Estimates for ideal, clean interfaces

At the ML-predicted r2SCAN+rVV10 level, a MoO$_2$(100) (P4$_2$/mnm)/Cu$_2$CdSnTe$_4$(101) (I$\bar{4}$2m) junction (remark: this method failed a lab check: work of separation) shows a work of separation of 0.6 J/m².
According to ML-predicted r2SCAN+rVV10, a V$_3$Si(100) (Pm$\bar{3}$n)/CoPt(101) (P4/mmm) junction has a work of separation of 4.6 J/m².
According to ML-predicted r2SCAN+rVV10, a Ni$_3$S$_2$(10$\bar{1}$1) (R32)/BaNb$_7$O$_9$(001) (P4/mmm) junction has a work of separation of 1.3 J/m².
At the ML-predicted r2SCAN+rVV10 level, a NbGa$_3$(101) (I4/mmm)/CaPdF$_6$(11$\bar{2}$0) (R$\bar{3}$) junction (remark: this method failed a lab check: work of separation) shows a work of separation of 3.1 J/m².
At the ML-predicted r2SCAN+rVV10 level, a film of MgO (100) on K₂PtCl₆ (100) shows a work of separation of 0.2 J/m².
At the ML-predicted r2SCAN+rVV10 level, a VTc(110) (Pm$\bar{3}$m)/V$_2$C(110) (Pbcn) junction shows a work of separation of 5.1 J/m².
At the ML-predicted r2SCAN+rVV10 level, I4/mcm W2B(211) on P4/nmm ZrSiSe(001) shows a work of separation of 1.5 J/m².
According to ML-predicted r2SCAN+rVV10, a TbAs(100) (Fm$\bar{3}$m)/Rb$_2$Se(111) (Fm$\bar{3}$m) junction (remark: this method failed a lab check: work of separation) has a work of separation of 0.4 J/m².
According to ML-predicted r2SCAN+rVV10, an Ag(111) (Fm$\bar{3}$m)/Al(100) (Fm$\bar{3}$m) junction has a work of separation of 2 J/m².
At the ML-predicted r2SCAN+rVV10 level, a ScAl$_3$(111) (Pm$\bar{3}$m)/Ti$_3$Al(0001) (P6$_3$/mmc) junction shows a work of separation of 3.7 J/m².
According to ML-predicted r2SCAN+rVV10, a CrB(010) (Cmcm)/HfSi$_2$(021) (Cmcm) junction has a work of separation of 4.2 J/m².
According to ML-predicted r2SCAN+rVV10, P63/mmc WS2(0001) on Fm-3m CsF(100) has a work of separation of 0.3 J/m².
At the ML-predicted r2SCAN+rVV10 level, a SrCN$_2$(01$\bar{1}$2) (R$\bar{3}$m)/TlInSe$_2$(110) (I4/mcm) junction shows a work of separation of 0.8 J/m².
At the ML-predicted r2SCAN+rVV10 level, a Bi$_2$MgO$_6$(101) (P4$_2$/mnm)/InBO$_3$(10$\bar{1}$1) (R$\bar{3}$c) junction shows a work of separation of 1.6 J/m².
At the ML-predicted r2SCAN+rVV10 level, a Zr$_5$Si$_3$(10$\bar{1}$0) (P6$_3$/mcm)/HoAs(100) (Fm$\bar{3}$m) junction shows a work of separation of 2.2 J/m².
According to ML-predicted r2SCAN+rVV10, a CaGe$_2$O$_5$(10$\bar{1}$) (P$\bar{1}$)/MnF$_2$(100) (P4$_2$/mnm) junction has a work of separation of 1.1 J/m².
At the ML-predicted r2SCAN+rVV10 level, a VIr$_3$(111) (Pm$\bar{3}$m)/Pd(100) (Fm$\bar{3}$m) junction shows a work of separation of 4.4 J/m².
According to ML-predicted r2SCAN+rVV10, a RuAl(110) coating on TaN-ended Ta$_2$N(11$\bar{2}$1) (remark: this method has passed no lab check, and failed one on pairs that react) has a work of separation of 4.4 J/m².
At the ML-predicted r2SCAN+rVV10 level, a HfW$_2$(100) (Fd$\bar{3}$m)/Cu$_2$CdSnS$_4$(001) (I$\bar{4}$2m) junction (remark: this method failed a lab check: work of separation) shows a work of separation of 3.8 J/m².
According to ML-predicted r2SCAN+rVV10, a Nd$_2$O$_2$Se(0001) (P$\bar{3}$m1)/Bi$_2$O$_2$Se(112) (I4/mmm) junction has a work of separation of 0.8 J/m².
At the ML-predicted r2SCAN+rVV10 level, a Ce(111) coating on Si-ended CoSi(111) (remark: this method has passed no lab check, and failed one on pairs that react) shows a work of separation of 3.6 J/m².
At the ML-predicted r2SCAN+rVV10 level, I4/mcm KInTe2(110) on I-42d CuBS2(110) shows a work of separation of 0.3 J/m².
According to ML-predicted r2SCAN+rVV10, an Au(110) (Fm$\bar{3}$m)/Nb$_5$Te$_4$(100) (I4/m) junction has a work of separation of 1.1 J/m².
At the ML-predicted r2SCAN+rVV10 level, a TaSi$_2$(10$\bar{1}$1) (P6$_4$22)/NbGe$_2$(10$\bar{1}$1) (P6$_2$22) junction shows a work of separation of 3.7 J/m².